Machine-learning estimates (not first-principles results):

* strontium zincate (SrZnO2) (Pnma): ML-DD-RSH-CAM with spin-orbit coupling estimated energy band gap 5.35 eV
* Mg3NiPb2F18 (Fmmm): ML-DFT (r2SCAN) m_e* 4.8 m_0
* bilayer TaNi2S2: ML-r2SCAN+rVV10 (remark: this method failed a lab check) work of adhesion 0.379 J/m2
* NaVO(AsO4) (Pnma), neutral O vacancy, O-rich: ML-r2SCAN+U E_form 2.55 eV
* amorphous B45Si29Ta26 oxide: ML-r2SCAN with HSE06's shift (remark: a learned potential made the glass; this method failed a lab check) estimated Tauc gap 5.30 eV
* Mn2Sm5SbO12(10-2) surface (P-1): ML-r2SCAN+U E_surf 1.09 J/m2
* Pt2Ge3 (Pnma): ML-OFR2 estimated energy band gap 0.00 eV
* Ge channel with an amorphous Hf0.7Ga0.3O1.85 dielectric: ML-r2SCAN with hybrid band edges (remark: a learned potential made the glass; this method failed a lab check) conduction-band offset ΔE_c (Hf0.7Ga0.3O1.85 relative to Ge) 2.31 eV
* P63/mmc Ti(0001) on I4/mmm Ba3In2O6(001): ML-r2SCAN+rVV10 (remark: this method failed a lab check) interfacial work of separation 2.67 J/m2
* IrZn4C3 (P-1), neutral missing Zn atom, Zn-rich: ML-DFT (r2SCAN) E_form 0.73 eV
* Mg2P2Se6 (R-3), substitutional N impurity at the Se site: ML-r2SCAN+rVV10 with HSE06 band edges (remark: further charges may be stable) (0/−) acceptor level above the valence band 0.51 eV
* LaMoN3 (Pm), at 300 K: ML-DFT (r2SCAN) lattice thermal conductivity without isotope scattering 6.3 W/(m·K)
* amorphous As–Se–S (39 at.% As, 28 at.% Se and 33 at.% S): ML-r2SCAN with HSE06's shift (remark: a learned potential made the glass; this method failed a lab check) estimated Tauc gap 1.79 eV
* C15H15FN2O2 (P-1): ML-r2SCAN+rVV10 m_e* 7.0 m_0
* In5P3S3 (Cm): ML-DFT (r2SCAN) ε(0) 11.3
* nickel (Ni), isolated Bi solute atom: ML-DFT (r2SCAN) E_sol relative to the pure solute element 1.80 eV
* ScAs/Ge (001) metal-semiconductor junction: ML-r2SCAN with HSE06 band edges (remark: this method failed a lab check) n-SBH 0.34 eV
* amorphous Si0.68Ge0.13Ca0.13B0.06Ox: ML-r2SCAN+rVV10 (remark: a learned potential made the glass) formation energy per atom (E_form) -2.82 eV/atom
* DyVRhF10 (P21): ML-DFT (r2SCAN) hole effective mass 24.4 m_0
* Al11Sb7Te7 (P222): ML-HSE06 with spin-orbit coupling where it matters, over all directions m_e* 0.43 m_0
* cerium disulfide (CeS2) (R-3m), H interstitial, at the chemical potential limit most favorable to the defect: ML-r2SCAN+rVV10 with HSE06 band edges (remark: further charges may be stable) midgap formation energy 0.73 eV
* amorphous Sn0.73Zn0.23Ga0.04Ox: ML-r2SCAN+rVV10 (remark: a learned potential made the glass) elastic modulus 123 GPa
* cubic KMnF3 (100) covered by 4H SiC (0001)A: ML-r2SCAN+rVV10 (remark: this method failed a lab check) interfacial work of separation 2.20 J/m2
* Au2Pb/c-BN (110) metal-semiconductor junction: ML-r2SCAN with HSE06 band edges (remark: this method failed a lab check) n-SBH 1.97 eV